Estimates, from a fitted model

For each compound: ML-estimated formation enthalpy [eV/atom]; ML-estimated total thermal conductivity [W/(m K)]
RbClO2F2 (Pca21, no. 29), -1.1 0.69
Sr3La2Mo3O15, -2.9 2.2
iodine trifluoride, -1.3 1.1
Zn3Ge, 0.00 49
Ca3In2F12, -3.5 2.5
Eu2Cr4O15, -2.2 2.6
tungsten monoxide, -1.1 25
Rh3C, -0.01 22
P2H10N15, 0.09 2.1
Au13Ge4, 0.01 23
Hf2P2O, -1.9 5.2
Nb2SO2, -2.2 5.5
Eu2GeBi1.7Ga0.3O8, -2.4 1.9
Co2MnO5, -1.5 7.6
BaPdF6, -2.5 1.4
K6LuSbO7, -2.1 1.5
K2NaMoAuCl10, -1.4 0.62
Co2O3, -1.3 17
FOSm, -4.2 4.9
Ni5Pd3, -0.04 110
ZrCo13, -0.11 27
ErAsO4, -2.7 9
GdCr3Cl12, -1.7 1.3
EuNb2P7, -0.79 5.2